Al$_{0.875}$In$_{0.125}$As/GaP$_{0.375}$As$_{0.625}$ heterostructure grown on InP(001)
functional: ML-HSE06+SOC
remark: this method failed a lab check
barrier height for holes going from the first layer to the second layer: -0.5 eV

Ga$_{0.625}$In$_{0.375}$As/GaSb$_{0.25}$As$_{0.75}$ heterostructure grown on GaAs(110)
functional: ML-HSE06+SOC
remark: this method failed a lab check
barrier height for holes going from the first layer to the second layer: -0.2 eV

ZnSe/Si0.34375Ge0.65625 on Ge(001)
functional: ML-HSE06+SOC
remark: this method failed a lab check
barrier height for holes going from the first layer to the second layer: -1.2 eV

Cd$_{0.0625}$Zn$_{0.9375}$Te/Zn$_{0.5}$Mg$_{0.5}$Se$_{0.8125}$Te$_{0.1875}$ heterostructure grown on InAs(110)
functional: ML-HSE06+SOC
remark: this method failed a lab check
barrier height for holes going from the first layer to the second layer: 0.9 eV

InAs/GaP$_{0.75}$As$_{0.25}$ heterostructure grown on InAs(001)
functional: ML-HSE06+SOC
remark: this method failed a lab check
barrier height for holes going from the first layer to the second layer: -0.2 eV

In$_{0.25}$Ga$_{0.75}$P$_{0.3125}$Sb$_{0.6875}$/MgTe$_{0.4375}$S$_{0.5625}$ heterostructure grown on InAs(110)
functional: ML-HSE06+SOC
remark: this method failed a lab check
barrier height for holes going from the first layer to the second layer: 1.5 eV

Zn0.8125Mg0.1875S0.125Se0.875/GaAs on MgS0.875Se0.125(110)
functional: ML-HSE06+SOC
remark: this method failed a lab check
barrier height for holes going from the first layer to the second layer: -1.2 eV

Al0.1875Ga0.8125N/Mg0.375Zn0.625O on ZnO(0001)
functional: ML-HSE06+SOC
remark: this method failed a lab check
barrier height for holes going from the first layer to the second layer: 0.2 eV

Al$_{0.3125}$In$_{0.6875}$P/Al$_{0.6875}$Ga$_{0.3125}$As$_{0.125}$P$_{0.875}$ heterostructure grown on InP(001)
functional: ML-HSE06+SOC
remark: this method failed a lab check
barrier height for holes going from the first layer to the second layer: -0.1 eV

Ga$_{0.625}$In$_{0.375}$As/Al$_{0.5625}$In$_{0.4375}$As$_{0.625}$P$_{0.375}$ heterostructure grown on GaAs(001)
functional: ML-HSE06+SOC
remark: this method failed a lab check
barrier height for holes going from the first layer to the second layer: 0.5 eV

In$_{0.5}$Ga$_{0.5}$As$_{0.0625}$Sb$_{0.9375}$/In$_{0.4375}$Al$_{0.5625}$As$_{0.6875}$Sb$_{0.3125}$ heterostructure grown on GaSb(110)
functional: ML-HSE06+SOC
remark: this method failed a lab check
barrier height for holes going from the first layer to the second layer: 0.7 eV

GaSb$_{0.4375}$As$_{0.5625}$/In$_{0.125}$Ga$_{0.875}$As$_{0.4375}$Sb$_{0.5625}$ heterostructure grown on AlP$_{0.75}$Sb$_{0.25}$(001)
functional: ML-HSE06+SOC
remark: this method failed a lab check
barrier height for holes going from the first layer to the second layer: -0.2 eV

AlP$_{0.9375}$As$_{0.0625}$/Ga$_{0.9375}$In$_{0.0625}$Sb heterostructure grown on InP(110)
functional: ML-HSE06+SOC
remark: this method failed a lab check
barrier height for holes going from the first layer to the second layer: -1.5 eV

AlSb/MgS$_{0.4375}$Se$_{0.0625}$Te$_{0.5}$ heterostructure grown on Ge(110)
functional: ML-HSE06+SOC
remark: this method failed a lab check
barrier height for holes going from the first layer to the second layer: 1.7 eV

Al$_{0.75}$In$_{0.25}$Sb/Ga$_{0.9375}$In$_{0.0625}$As heterostructure grown on AlP(001)
functional: ML-HSE06+SOC
remark: this method failed a lab check
barrier height for holes going from the first layer to the second layer: 0.9 eV

Cd$_{0.3125}$Hg$_{0.6875}$Te/Mg$_{0.9375}$Hg$_{0.0625}$Te heterostructure grown on CdTe(001)
functional: ML-HSE06+SOC
remark: this method failed a lab check
barrier height for holes going from the first layer to the second layer: 0.9 eV

Al0.125Ga0.875As0.4375Sb0.5625/In0.125Al0.875As0.625Sb0.375 on AlSb(001)
functional: ML-HSE06+SOC
remark: this method failed a lab check
barrier height for holes going from the first layer to the second layer: 0.4 eV

GaSb$_{0.4375}$As$_{0.5625}$/Ga$_{0.125}$In$_{0.875}$As heterostructure grown on InP(001)
functional: ML-HSE06+SOC
remark: this method failed a lab check
barrier height for holes going from the first layer to the second layer: 0.2 eV

Cd$_{0.9375}$Zn$_{0.0625}$Se/Zn$_{0.625}$Mg$_{0.375}$S$_{0.6875}$Se$_{0.3125}$ heterostructure grown on Zn$_{0.125}$Cd$_{0.875}$Se(001)
functional: ML-HSE06+SOC
remark: this method failed a lab check
barrier height for holes going from the first layer to the second layer: 0.3 eV

Mg$_{0.8125}$Zn$_{0.1875}$S/Al$_{0.5}$In$_{0.5}$P heterostructure grown on AlP(001)
functional: ML-HSE06+SOC
remark: this method failed a lab check
barrier height for holes going from the first layer to the second layer: -1.7 eV

Ge0.875Sn0.125/Si0.53125Ge0.46875 on Si0.5Ge0.5(001)
functional: ML-HSE06+SOC
remark: this method failed a lab check
barrier height for holes going from the first layer to the second layer: 0.8 eV

GaSb$_{0.25}$As$_{0.75}$/Ga$_{0.25}$In$_{0.75}$P heterostructure grown on InP(001)
functional: ML-HSE06+SOC
remark: this method failed a lab check
barrier height for holes going from the first layer to the second layer: 0.6 eV

Ge$_{0.0625}$Si$_{0.9375}$/Sn$_{0.09375}$Si$_{0.90625}$ heterostructure grown on Si(001)
functional: ML-HSE06+SOC
remark: this method failed a lab check
barrier height for holes going from the first layer to the second layer: -0.3 eV

In0.1875Al0.8125As0.625P0.375/In0.1875Al0.8125As on GaSb(110)
functional: ML-HSE06+SOC
remark: this method failed a lab check
barrier height for holes going from the first layer to the second layer: -0.1 eV